Rough figures, taken from calculations and perturbed at random

CaF2 in Fm-3m, cubic, migration of the H interstitial, fluorite-type, q=-1 by approximate DFT (r2SCAN) -> migration barrier for 3D diffusion 0.78 eV
hexagonal La2O3 in P-3m1, Hf on La's site next to Sr on La's site by approximate hybrid DFT (HSE06) -> binding energy (Hf_La⁺ + Sr_La⁰ → (Hf_La-Sr_La)⁺, > 0 is attractive) 0.76 eV